According to ML-r²SCAN+rVV10 shifted to the HSE06 gap, SiS [Imma] has a refractive index at long wavelengths of 2.51.
According to ML-r²SCAN shifted to the HSE06 gap, Ba4ZrTi3Ge4O20 [P-1] has a refractive index at long wavelengths of 1.95.
At the ML-r²SCAN+rVV10 shifted to the HSE06 gap level, C10H4Cl4N2O2 [C2/c] shows a refractive index at long wavelengths of 1.84.
According to ML-r²SCAN shifted to the HSE06 gap, YCu3O3 [Cmmm, #65] has a refractive index at long wavelengths of 2.40.
According to ML-r²SCAN+rVV10 shifted to the HSE06 gap, Cs3ScBe3P4 [Ibam] has a refractive index at long wavelengths of 2.58.
According to ML-r²SCAN+rVV10 shifted to the HSE06 gap, Ba8Sr4As6Se3 [P31c, #159] has a refractive index at long wavelengths of 2.68.
According to ML-r²SCAN shifted to the HSE06 gap, Ca2Sb2O2Se3 [C2/m, #12] has a refractive index at long wavelengths of 3.54.
At the ML-r²SCAN shifted to the HSE06 gap level, Rb4Ba2ZrTa4WO19 [Cmme] shows a refractive index at long wavelengths of 2.06.